Predictions of a model fitted to DFT (not first-principles results).

## Zn2HfO4 [R-3m]
ML-HSE06, on the structure from r2SCANh results
high-frequency dielectric constant (HSE06): 3.68

## Pd3ZnO4 (100) [#223]
ML-r2SCAN results
E_vac − EF: 4.89 eV